Estimates, from a fitted model

For each compound: ML-estimated fundamental band gap [eV]; ML-estimated thermal conductivity [W m⁻¹ K⁻¹]; ML-estimated highest zone-centre phonon frequency [cm⁻¹]
GdScTe₃ (space group Cmcm): 0.42 0.96 218
Rb₂CeAg₃Te₄: 1.17 0.54 171
Sb₀.₁B₀.₉C₆OF₅: 2.47 2.33 2205
Si₂Pb₂.₈₈Ba₀.₁₂O₇: 3.87 1.51 1050
Ca₂PBr: 2.61 2.72 273
Cu0.8K1.2CdSiSe4 (space group Pmn21): 2.25 0.61 445
SrVSb₇Pd₃O₂₄: 1.94 5.6 823
Ag₂ZnSn₀.₀₁Ge₀.₉₉Te₄: 0.79 0.96 224
AlTmV₂O₈: 3.28 4.31 965
Zn₀.₃₂Mg₀.₆₈Ga₂O₄: 4.96 8.5 740
InHg₄As₃.₁₅Br₂.₈₅: 1.67 0.53 254
Li₂Mo₂SeO₉: 3.60 1.60 1001
Tl₂Sn₀.₄Si₀.₆S₃: 2.00 0.396 593
CuBiSBr₂: 1.13 0.73 284
CsNbW₀.₂Mo₀.₈O₆: 3.21 1.27 1042
Zn₀.₈₄Be₀.₀₃₈₄Cd₀.₀₀₁₆Mn₀.₁₂S: 3.46 4.05 419
Sn₂SbS₁.₂Se₀.₈I₃ (space group Cmcm): 1.55 0.454 269
BeGe₀.₂Ti₀.₈N₂: 2.27 7.7 927
Pr₂Ti₂O₇: 3.42 1.76 773
RuSi₀.₄₆Ge₀.₅₄: 0.19 6.5 406
Fe₀.₁₅Ba₀.₈₅LiPS₄: 2.53 1.16 604
KTlSe₂: 1.70 0.73 205
Mn₂SnSe₄: 1.25 1.67 225
Mg₂AsH₃O₆: 5.65 3.89 2732
Li2Cd0.96Zn0.04GeS4: 3.16 2.99 440
Cs3Cd2Br7: 3.98 0.447 183
Cd₄GeS₆Co₀.₀₀₄₇Cu₀.₀₀₀₃: 2.50 1.64 380
Cs₅Al₃Se₇: 3.36 0.63 402
Nd₂CoNiO₆: 0.54 3.10 608
Ag₂SnTe₃O₁₂: 2.43 2.55 837
Yb(BiS₂)₃: 0.82 0.74 304
Fe₂PbC₈I₂O₁₀: 3.11 2.28 1889